Estimates, from a fitted model

Columns: ML-estimated average volume per atom [Å³ per atom]; ML-estimated melting point [kelvin]
Sr2Al2Pt2O9 12.69, 1774
HoTl2 25.7, 1259
CsGaSe2O8 16.15, 957
TlCd2O2 17.19, 1055
Na2TiO3 13.04, 1273
La7Ir17P12 16.91, 2039
Ge14H10Br4NiO2Cu7 17.01, 664
K3NdNa2Si3O10 14.83, 1468
ReH8Cl6Sb2 17.76, 418
BaGdSe 33.0, 1863
Na3GdSe3O9 14.67, 1024
CeNi3C2 12.24, 1534
O5Pt (F-43m) 13.35, 632
TaBi4IO8 16.73, 1346
KCrAsH2O5 11.84, 1108
InAgSb2 25.2, 687
SrClI 32.1, 975
Pr2Re2O7 12.82, 2020
SmGdDy6Au2O15 13.90, 2134
Te9Rh2Cl6 27.9, 748
Ba2Zn2As3 26.3, 1511
AgPPtO2 14.19, 1122
Er3B3C 14.59, 2175
K3Zr6CrCl15 25.3, 1004